# ML estimates for known or invented materials

Q: What does ML-r2SCAN meta-GGA give for the yttrium copper oxide Y2Cu2O5 [C2/m]?
A: The m_e* is 3.9 m_0.

Task: estimate the ML-r2SCAN meta-GGA result for amorphous (SrO)0.636(SiO2)0.338(Sc2O3)0.026 (remark: a learned potential made the glass).
Answer: energy of formation -3.20 eV per atom

Task: estimate the ML-r2SCAN meta-GGA result for a (10-1) slab of titanium tantalum nitride Ti3TaN2 [P2_1/m].
Answer: WF 3.58 eV

Q: What does ML-r2SCAN+rVV10 give for the C16H15N3O3S(14-1) surface [P-1] (from the bulk band edges)?
A: The ionization potential is 5.41 eV.

Task: estimate the ML-r2SCAN meta-GGA result for intermetallic Zn12AgGa3 [Pmmm].
Answer: ΔE_f 0.06 eV per atom

Task: estimate the ML-r2SCAN+U result for CoFe2La3O18Sn3Sr3 [P2_1].
Answer: ΔE_f -2.65 eV per atom

Q: What does ML-HSE06+SOC give for the CdTe/Hg0.3125Cd0.6875S0.0625Te0.9375 heterojunction, coherently strained to (001)-oriented CdTe (remark: this method failed a lab check)?
A: The ΔE_v (first layer relative to the second layer) is -0.16 eV.

Q: What does ML-r2SCAN meta-GGA give for the Sc5Sn3/GaAs(001) interface?
A: The γ_int is -0.70 J m-2.